Learned estimates of DFT results for known or invented materials (not simulated directly):

Sc$_8$Ga$_5$Pd$_2$Pt$_{12}$ [No. 63] | ML-DFT-HSE06 | predicted band gap: 0.0 eV
NdGa$_3$(BO$_3$)$_4$ [No. 146] | ML-DFT-HSE06 (remark: 4f levels left out) | predicted band gap: 6.7 eV
Ti9Fe6P3H15O2 [P-1] | ML-DFT-HSE06 | predicted band gap: 0.2 eV
Lu$_9$Nb$_2$SbO$_{21}$ [No. 4] | ML-DFT-HSE06 | predicted band gap: 4.8 eV